- TlTaS3 (Pnma), Cl on S's site: ML-HSE06 (remark: further charges may be stable) E(−/0) - E_VBM 1.27 eV
- LaOF (R-3m), substitutional Mg on the La site: ML-r²SCAN with HSE06 band edges (remark: further charges may be stable) E(−/0) - E_VBM 1.34 eV
- MgCdTe2 (Cm), substitutional vanadium on the Mg site: ML-HSE06 (remark: further charges may be stable) E(−/0) - E_VBM 2.50 eV
- CuMnO2 (P6_3/mmc), H interstitial defect: ML-HSE06 (remark: further charges may be stable) E(−/0) - E_VBM 1.68 eV
- HgCdSi2P4 (I-4), substitutional C on the P site: ML-HSE06 (remark: further charges may be stable) E(−/0) - E_VBM 0.10 eV
- chalcopyrite CuAlTe2, Te self-interstitial: ML-HSE06 (remark: further charges may be stable) E(−/0) - E_VBM 1.49 eV
- KS2O3 (Cc), H interstitial defect: ML-DD-RSH-CAM (remark: further charges may be stable) E(−/0) - E_VBM 4.27 eV
- Bi6CrO12 (R-3), Bi vacancy: ML-r²SCAN with HSE06 band edges (remark: further charges may be stable) E(−/0) - E_VBM 0.76 eV